ML-HSE06 + SOC gives Si0.03125Ge0.96875/MgS on Ge(110) (remark: this method failed a lab check) a valence band offset E$_{v}$(Si$_{0.03125}$Ge$_{0.96875}$) − E$_{v}$(MgS) of 2.54 eV. ML-HSE06 + SOC gives the In$_{0.3125}$Ga$_{0.6875}$As$_{0.375}$Sb$_{0.625}$–Al$_{0.1875}$In$_{0.8125}$As heterointerface, (001) orientation, at the in-plane lattice constant of AlP$_{0.3125}$Sb$_{0.6875}$ (remark: this method failed a lab check) a valence band offset E$_{v}$(In$_{0.3125}$Ga$_{0.6875}$As$_{0.375}$Sb$_{0.625}$) − E$_{v}$(In$_{0.8125}$Al$_{0.1875}$As) of 0.64 eV. ML-HSE06 + SOC gives GaP0.25Sb0.75/CdS0.875Se0.125 on InP(001) (remark: this method failed a lab check) a valence band offset E$_{v}$(GaP$_{0.25}$Sb$_{0.75}$) − E$_{v}$(CdS$_{0.875}$Se$_{0.125}$) of 1.79 eV. ML-HSE06 + SOC predicts that the In$_{0.375}$Ga$_{0.625}$As$_{0.125}$Sb$_{0.875}$–In$_{0.125}$Ga$_{0.875}$As$_{0.125}$Sb$_{0.875}$ heterointerface, (001) orientation, at the in-plane lattice constant of In$_{0.0625}$Al$_{0.9375}$As (remark: this method failed a lab check) has a valence band offset E$_{v}$(In$_{0.375}$Ga$_{0.625}$As$_{0.125}$Sb$_{0.875}$) − E$_{v}$(In$_{0.125}$Ga$_{0.875}$As$_{0.125}$Sb$_{0.875}$) of 0.09 eV. ML-HSE06 + SOC gives the InSb$_{0.125}$As$_{0.875}$–Ga$_{0.8125}$In$_{0.1875}$Sb heterointerface, (001) orientation, at the in-plane lattice constant of Hg$_{0.4375}$Zn$_{0.5625}$Te (remark: this method failed a lab check) a valence band offset E$_{v}$(InAs$_{0.875}$Sb$_{0.125}$) − E$_{v}$(In$_{0.1875}$Ga$_{0.8125}$Sb) of -0.41 eV. ML-HSE06 + SOC predicts that In0.8125Ga0.1875As/Zn0.25Cd0.1875Mg0.5625Se on GaSb(001) (remark: this method failed a lab check) has a valence band offset E$_{v}$(In$_{0.8125}$Ga$_{0.1875}$As) − E$_{v}$(Zn$_{0.25}$Cd$_{0.1875}$Mg$_{0.5625}$Se) of 1.21 eV. ML-HSE06 + SOC gives the Cd$_{0.375}$Zn$_{0.625}$Se–Zn$_{0.4375}$Cd$_{0.1875}$Mg$_{0.375}$S$_{0.375}$Se$_{0.625}$ heterointerface, (001) orientation, at the in-plane lattice constant of InP (remark: this method failed a lab check) a valence band offset E$_{v}$(Zn$_{0.625}$Cd$_{0.375}$Se) − E$_{v}$(Zn$_{0.4375}$Cd$_{0.1875}$Mg$_{0.375}$S$_{0.375}$Se$_{0.625}$) of 0.41 eV. ML-HSE06 + SOC gives the InP$_{0.5625}$As$_{0.4375}$–Cd$_{0.375}$Zn$_{0.625}$Se heterointerface, (001) orientation, at the in-plane lattice constant of GaAs (remark: this method failed a lab check) a valence band offset E$_{v}$(InAs$_{0.4375}$P$_{0.5625}$) − E$_{v}$(Zn$_{0.625}$Cd$_{0.375}$Se) of 0.76 eV.